Estimated by a model fitted to DFT

Compound, Method, Work of separation [J/m²]
R-3m PtCoO2(0001) on I4/mmm HfH2(112), ML-r2SCAN+rVV10, 4.89